Estimates for ideal, clean interfaces

Compound; Method; Interfacial work of separation [J m⁻²]
zirconium monogermanide (010) [Pnma]/Ir3Si(001) [I4/mcm]; estimated r2SCAN+rVV10; 4.4
tin diselenide (0001) [P-3m1]/barium tritelluride (100) [P-421m]; estimated r2SCAN+rVV10; 0.2
cesium lead fluoride (100) [Pm-3m]/zinc germanium arsenide (110) [I-42d]; estimated r2SCAN+rVV10; 0.3
I4/mcm Pt3Ge(101) on Pm-3m CuAu3(100); estimated r2SCAN+rVV10; 3